Machine-learning estimates for known or invented materials (not simulated directly):

AlAgSiS4 in I-4, #82 by ML-r2SCAN meta-GGA -> phonon contribution to the static permittivity 2.33
Cs2Mn3F8 in P-6m2, #187 by ML-r2SCAN+U+rVV10 and HSE06 -> phonon contribution to the static permittivity 5.1
RhGaCa3O6 in R-3c, #167 by ML-r2SCAN meta-GGA -> phonon contribution to the static permittivity 10.7
IrCaCl5 in C2/c, #15 by ML-r2SCAN and HSE06 -> phonon contribution to the static permittivity 2.13
Ag2Te3Au4S6O30 in Cmc21, #36 by ML-r2SCAN and r2SCAN+rVV10 -> phonon contribution to the static permittivity 4.51
Nd3Gd5O12 in I212121, #24 by ML-r2SCAN and HSE06 -> phonon contribution to the static permittivity 10.7
Rb2WO2F4 in Ama2 by ML-r2SCAN meta-GGA -> phonon contribution to the static permittivity 3.98
NiHgGeO4 in P4122, #91 by ML-r2SCAN meta-GGA -> phonon contribution to the static permittivity 7.6
Ca3SeS2 in P-3m1, #164 by ML-r2SCAN and r2SCAN+rVV10 -> phonon contribution to the static permittivity 5.9
AlNa3P2 in Ibam, #72 by ML-r2SCAN meta-GGA -> phonon contribution to the static permittivity 8.6
NaH3Se2O6 in Pc, #7 by ML-r2SCAN meta-GGA -> phonon contribution to the static permittivity 3.61
LaO(NO3) in Aem2 by ML-r2SCAN and r2SCAN+rVV10 -> phonon contribution to the static permittivity 6.2
LiH3Po2O6 in Pc, #7 by ML-r2SCAN meta-GGA -> phonon contribution to the static permittivity 12.4
ZnC2S2O6F6 (zinc triflate) in R-3, #148 by ML-r2SCAN and r2SCAN+rVV10 -> phonon contribution to the static permittivity 1.64
Au2CuF8 in P21/c, #14 by ML-r2SCAN meta-GGA -> phonon contribution to the static permittivity 1.74
Zn4TeSeS2 in I-42m by ML-r2SCAN and r2SCAN+rVV10 -> phonon contribution to the static permittivity 3.00
C4H6O6Zn in P21/c by ML-r2SCAN meta-GGA -> phonon contribution to the static permittivity 2.95
EuMnLaO6 in P312, #149 by ML-r2SCAN+U and HSE06 -> phonon contribution to the static permittivity 15.6
CrOBr in Pmmn by ML-r2SCAN+U+rVV10 and HSE06 -> phonon contribution to the static permittivity 2.70
Zn3GaSbSe6 in P21 by ML-r2SCAN meta-GGA -> phonon contribution to the static permittivity 5.5
Ra2Na2HgS2F16 in P1 by ML-r2SCAN meta-GGA -> phonon contribution to the static permittivity 6.4
SnN4O12 in P-1 by ML-r2SCAN+U and HSE06 -> phonon contribution to the static permittivity 2.59
CsBO2 in R-3c by ML-r2SCAN meta-GGA -> phonon contribution to the static permittivity 4.01
BiRbO2 in R-3m, #166 by ML-r2SCAN meta-GGA -> phonon contribution to the static permittivity 31.1